Estimates, from a fitted model

# ML-estimated band gap [electron volts]; ML-estimated thermal conductivity [W m⁻¹ K⁻¹]; ML-estimated elastic modulus [GPa]
YAgHfSe₄: 1.29 1.0 56
CdS₀.₁₅Te₀.₈₅: 1.44 1.8 39.9
Ti₈SrCu₃H₁₂O₁₄: 1.46 2.4 138
Sr3B2N4: 3.49 3.3 78
AsGd₀.₃O₄Y₀.₇: 5.58 6.8 143
Ba₂PBr₀.₀₆Cl₀.₉₄ (R3̄m): 1.75 1.3 43.4
NaCd₂GaSe₄ (F4̄3m): 2.21 1.9 35.1
Mg₀.₆₂Co₀.₃₈O: 3.39 9 239
CaSrAs2: 0.70 1.8 65
GeS₁.₆Se₀.₄: 2.99 3.2 29.8
Lu₀.₀₆Yb₀.₉₄O: 0.23 2.7 169
Mo3K2Se3O16: 3.10 1.6 52
NaTiAsO₅: 3.34 3.1 123
Zn₀.₂₉Cd₀.₇₁Se: 1.90 3.3 51
Hg₃Bi₂Se₂Cl₈: 3.09 0.38 25.9
Sr₀.₀₁Hg₀.₉₉S: 1.94 0.9 34.7
LaCN₂Br: 4.18 2.3 72
Li₂.₉₁Na₀.₀₉PS₄: 3.59 2.2 34.6
Cu₀.₆₄₅Lu₀.₁₂₃Ga₀.₄₉₂Ge₀.₃₈S₂: 2.33 1.4 73
In₂Ru₂O₇: 0.62 5.6 216
Cu(NOSe)₂: 2.04 2.0 26.3
ScZn0.06Cu0.94Ca0.01O2: 3.87 5.0 128
K₂Ti₃O₇: 3.37 2.8 125
LaC6ClO7: 4.83 2.8 30.4
EuCeAg0.06Cu0.94S3: 1.78 1.2 79
HfS₁.₈₂Te₀.₁₈: 1.15 3.6 61
Cs₃GaTe₃: 2.39 0.51 16.9
Cd₂ZnS₃: 2.72 5.6 59
Al₄P₅.₉₇As₀.₀₃S₁₈: 3.00 3.0 28.3
Rb₂AgIBr₂: 3.35 0.35 18.1
EuCr₂Se₄: 1.09 1.6 76
Ge₀.₁Pb₀.₈Se₀.₉S₀.₂: 0.80 0.42 39.2